Machine-learning estimates for known or invented materials.

With ML-r²SCAN, we obtain for SrLa₂Al₉ (P4/mmm) a plasmonic quality −ε1/ε2 at 633 nm of 0.35.
Calculations on YMo (Cmcm) with ML-r²SCAN yield a plasmonic quality −ε1/ε2 at 633 nm of 0.02.